Surrogate-model predictions

Lu incorporated on the Hf sublattice paired with Si incorporated on the Hf sublattice (Lu_Hf–Si_Hf) in ferroelectric orthorhombic hafnium dioxide was studied in estimated HSE06, where its E_bind for Lu_Hf^- + Si_Hf^0 ⇌ (Lu_Hf-Si_Hf)^- (positive if bound) equals 0.28 eV.
Sn on Al's site next to Zr on Al's site in alpha-Al2O3 (R-3c) was studied in estimated HSE06 (remark: shallow levels aren't counted), where its (2+/0) charge transition level above the VBM equals 4.81 eV.
Cl migration by the vacancy mechanism in SiC (F-43m) (3C, on C's site, paired with a vacancy of C, charge +3) was studied in ML-estimated r2SCAN, where its migration barrier equals 5.06 eV.
Fe at an interstitial site paired with N at an interstitial site (Fe_i–N_i) in Si (elemental silicon) was studied in ML-estimated HSE06, where its E_bind for Fe_i^+ + N_i^0 ⇌ (Fe_i-N_i)^+ (positive if bound) equals 1.27 eV.
F incorporated on the N sublattice paired with Mn at an interstitial site (F_N–Mn_i) in GaN (gallium(III) nitride) was studied in surrogate HSE06 (remark: shallow levels aren't counted), where its (4+/3+) charge transition level above the VBM equals 0.75 eV.
Within estimated HSE06, O on N's site next to interstitial Fe in beta-Si3N4 (P63/m) is found to have an E_bind for O_N^- + Fe_i^- ⇌ (O_N-Fe_i)^2- (positive if bound) of 1.94 eV.